Estimated by a model fitted to DFT

{"compound": "Ge", "space_group": "Fd-3m", "system": "Mn migration by the vacancy mechanism, diamond-cubic, on Ge's site, paired with a vacancy of Ge, charge -2", "method": "surrogate r2SCAN meta-GGA", "migration barrier [eV]": 0.94}
{"compound": "Sc2O3", "space_group": "Ia-3", "system": "Ge migration by the interstitial mechanism, bixbyite, charge +2", "method": "ML-predicted HSE06 hybrid DFT", "migration barrier [eV]": 1.72}
{"compound": "monoclinic Al2O3 (aluminum oxide)", "space_group": "C2/m", "system": "C_i migration, θ-phase, +4 charge state", "method": "surrogate r2SCAN meta-GGA", "migration barrier [eV]": 1.69}
{"compound": "rhombohedral YOF (yttrium oxyfluoride)", "space_group": "R-3m", "system": "Sb_i migration, rhombohedral, +1 charge state", "method": "estimated r2SCAN meta-GGA", "migration barrier [eV]": 1.42}